AcSe<sub>3</sub> in R-3m | ML-r²SCAN+rVV10 | bulk modulus 36.7 GPa
SrAg<sub>4</sub>MgAl<sub>4</sub>Si<sub>4</sub>O<sub>18</sub> in I4<sub>1</sub>/amd | ML-r2SCAN | bulk modulus 118 GPa